Task: estimate the ML-DFT (r2SCAN) result for Ti2IrCuGe2 [I-42d].
Answer: formation enthalpy -0.7 eV per atom

Q: What does ML-hybrid DFT (HSE06) give for Li2ZnGeO4 [Pc]?
A: The formation enthalpy is -2.0 eV per atom.